Formula & Space group & Case & Method & Result \\
\hline
CaGe(BF4)Cl3 & P-1, no. 2 & - & ML-r2SCAN+rVV10 & formation energy -2.55 eV per atom \\
HfVCo & Imma & (301) surface & ML-DFT-r2SCAN & E_surf 2.69 J/m² \\